Learned estimates of DFT results for possibly hypothetical materials.

At the ML-r²SCAN level, Ti4Ho2O11(0 0 1) surface (C2/c) (from the bulk band edges) (remark: 4f levels left out) shows an E_vac − E_VBM of 6.97 eV.

According to ML-HSE06, SnZrSc2S6 (R3) has an estimated E_gap of 1.51 eV.

According to ML-rev-vdW-DF2, YAgSnS4 (Imma) has an estimated E_gap of 0.04 eV.

According to ML-r²SCAN, AuCo2Nb6La4Ca(1 0 0) surface (Pm-3) has a work function Φ of 2.94 eV.

According to ML-r²SCAN+rVV10, Fm-3m GdSb(100) on Pnma TcP3(100) (remark: this method failed a lab check) has a work of separation of 1.33 J m-2.

According to ML-r²SCAN, TlYThTe4 (P2/m) has an electron effective mass m* of 0.68 mₑ.

According to ML-r²SCAN, the (112) surface of GdNiCu2 (Cmcm) has a surface energy σ of 1.42 J m-2.

According to ML-r²SCAN+rVV10, one cadmium and one silver atom with their lattice sites swapped in CdAg2SiTe4 (I-42m) (charge: 0) has a formation energy of a close antisite pair of 0.12 eV.